Surrogate-model predictions for materials that may not exist.

- FeGaPo2 (space group P2/c, no. 13), Mg-for-Ga substitution: ML-DD-RSH-CAM (remark: further charges may be stable) (0/-) level relative to the valence band maximum 0.15 eV
- IrRhSi2Te2 (space group C2221, no. 20), N-for-Te substitution: ML-r²SCAN with HSE06 band edges (remark: further charges may be stable) (0/-) level relative to the valence band maximum 0.10 eV
- HoNd3O6 (space group R-3, no. 148), missing Nd atom: ML-HSE (remark: further charges may be stable; 4f levels left out) (0/-) level relative to the valence band maximum 1.29 eV
- AlCu2InTe4 (space group I-4, no. 82), Mg-for-In substitution: ML-r²SCAN+rVV10 with HSE06 band edges (remark: further charges may be stable) (0/-) level relative to the valence band maximum 0.03 eV
- H8InW2Y (space group C2/c, no. 15), F-for-H substitution: ML-r²SCAN with HSE06 band edges (remark: further charges may be stable) (0/-) level relative to the valence band maximum 1.40 eV
- MgMoO4 (magnesium molybdate) (space group P2/c, no. 13), Sc-for-Mg substitution: ML-r²SCAN with HSE06 band edges (remark: further charges may be stable) (0/-) level relative to the valence band maximum 3.81 eV
- CaCF (space group C2/m), interstitial Ca: ML-HSE (remark: further charges may be stable) (0/-) level relative to the valence band maximum 4.66 eV
- AgBCd2S4 (space group Pmn21, no. 31), Cd-on-B antisite: ML-r²SCAN with HSE06 band edges (remark: further charges may be stable) (0/-) level relative to the valence band maximum 0.48 eV
- Sr2P2S6 (space group P21/c), As on S's site: ML-r²SCAN with HSE06 band edges (remark: further charges may be stable) (0/-) level relative to the valence band maximum 1.92 eV
- Ca2O10Si2SnTi (space group P-1, no. 2), N-for-O substitution: ML-HSE (remark: further charges may be stable) (0/-) level relative to the valence band maximum 2.16 eV
- O7Te2W (space group Pmn21, no. 31), N-for-O substitution: ML-HSE (remark: further charges may be stable) (0/-) level relative to the valence band maximum 1.22 eV
- O12Sm6W (space group R-3, no. 148), W-on-Sm antisite: ML-HSE (remark: further charges may be stable; 4f levels left out) (0/-) level relative to the valence band maximum 4.09 eV